Near room temperature, the ML-estimated bulk modulus B of beryllium peroxide is 139 GPa.
The ML-estimated bulk modulus of Pr₀.₇Nd₀.₃C₀.₉₆₇ is of order 90 GPa.
// Cu₂Sm₂Sr₄O₉: ML-estimated bulk modulus is 127 GPa
Specification: ML-estimated bulk modulus of BaPd₀.₁₅Fe₄.₈₅, 72 GPa